Surrogate-model predictions

When P4/mmm MnPt(101) on Pnma PbCl2(101) is calculated with ML-r²SCAN+rVV10 (remark: this method failed a lab check: work of separation), the work of separation is 0.75 J/m^2.
We ran ML-r²SCAN+rVV10 on NdGa₂ (10-12) grown on TiN (100) and found that its work of separation is 1.55 J/m^2.